Estimates from a network trained on simulations for known or invented materials (not calculations).

lanthanum scandate/PbTi₀.₅Hf₀.₅O₃, (001) orientation, at the in-plane lattice constant of Ba₀.₅Pb₀.₅SnO₃; an ML model of a dielectric-dependent hybrid + SOC (remark: this method failed a lab check); valence-band edge of LaScO₃ above that of PbHf₀.₅Ti₀.₅O₃: -0.89 eV
Mg₂BeS₃ (Cmc2₁, No. 36), Sn_S defect; an ML model of the study of a defect (r2SCAN, against HSE06's band edges) (remark: further charges may be stable); defect formation energy at mid-gap under the most favorable growth conditions: 3.38 eV
Mo₆CAs₂ (C2/m, No. 12); ML-DFT-r2SCAN; modulus of elasticity in shear: 100 GPa
Au2PdSi (Cmcm), neutral Pd vacancy, Pd-rich; ML-DFT-r2SCAN; defect formation energy: 1.30 eV
ZnGa2Te4 (P-42m), neutral Zn vacancy, Zn-rich; ML-DFT-r2SCAN; defect formation energy: 2.02 eV
amorphous silicon-arsenic-selenium-sulfur (11 at.% Si, 8 at.% As, 71 at.% Se and 10 at.% S); ML-r2SCAN+D3 (remark: a learned potential made the glass); ΔEf: -0.10 eV/atom
amorphous phosphorus-selenium (34 at.% P and 66 at.% Se); ML-DFT-r2SCAN (remark: a learned potential made the glass); static relative permittivity εr: 10.0
La6YMg7Ga3 (Cmmm); ML-DFT-r2SCAN; E_form: -0.29 eV/atom
rubidium hexafluorohafnate (P1̄, No. 2); ML-r2SCAN0; ε∞: 2.04
Zn₈TeSe₇ (F4̄3m, No. 216), Li_Zn defect; ML-r2SCAN with HSE06 band edges (remark: further charges may be stable); trap level Et − Ev (0/−): 0.12 eV
monolayer BiOBr on WSi2(110); ML-r2SCAN+rVV10; unrelaxed interfacial cleavage energy: 0.51 J/m2
a-Si₂₂.₂B₁₇.₄O₄₀.₅N₁₉.₉; ML-DFT-r2SCAN (remark: a learned potential made the glass); static relative permittivity εr: 4.56
C₁₂H₁₈O₂S (C2, No. 5); ML-r2SCAN+rVV10; valence-band hole effective mass: 10.0 mₑ
Ba₃CuGa₄ (Pmmn, No. 59), (100)-oriented surface; ML-DFT-r2SCAN; work function φ: 2.78 eV
lithium(110) bonded to lanthanum oxyorthosilicate (100) (X1 oxyorthosilicate structure); ML-r2SCAN+rVV10 (remark: this method failed a lab check); work of separation: 1.06 J/m2
amorphous silicon-arsenic-selenium (11 at.% Si, 27 at.% As and 62 at.% Se); ML-r2SCAN+D3 (remark: a learned potential made the glass); estimated bandgap without tail states: 1.91 eV
monolayer BiOCl on TaC(100); ML-r2SCAN+rVV10 with HSE06 band edges (remark: this method failed a lab check); Schottky barrier height for electrons: -0.49 eV
Ba3Na3Ta6OsO22 (I4/mmm); ML-DFT-r2SCAN; modulus of elasticity in shear: 112 GPa
indium(I) iodide (001) [Cmcm]/barium stannate (110) [Pm3̄m] heterostructure; ML-r2SCAN+rVV10 with HSE06 band edges; valence-band edge of InI above that of BaSnO₃: 2.69 eV
MoFe₂P₁₂ (Pbcn, No. 60), Hᵢ defect; ML-DFT-HSE06 (remark: further charges may be stable); trap level Et − Ev (+/0): 0.54 eV
indium vanadate (I4₁/a, No. 88), In and V on each other's sites, charge: 0; ML-DFT-r2SCAN; E_f (close antisite pair): 3.15 eV
Ga₀.₁₈₇₅Al₀.₈₁₂₅As/GaP₀.₅As₀.₅, (110) orientation, at the in-plane lattice constant of GaAs₀.₈₇₅Sb₀.₁₂₅; ML-HSE06 + SOC (remark: this method failed a lab check); valence-band edge of Al₀.₈₁₂₅Ga₀.₁₈₇₅As above that of GaAs₀.₅P₀.₅: -0.34 eV
a-Al₂₈.₂Sc₇.₁Si₃.₉O₆₀.₈; ML-DFT-r2SCAN (remark: a learned potential made the glass); estimated E_gap (incl. tail states): 4.26 eV
amorphous tin-tellurium (8 at.% Sn and 92 at.% Te); ML-r2SCAN with HSE06's shift (remark: a learned potential made the glass; this method failed a lab check); estimated Tauc gap: 0.32 eV